ML estimates for real and hypothetical materials:

ML-r2SCAN+rVV10 gives Sr$_{8}$As$_{3}$NBr$_{4}$ in Cm a distance to the next valence band of 0.00 eV.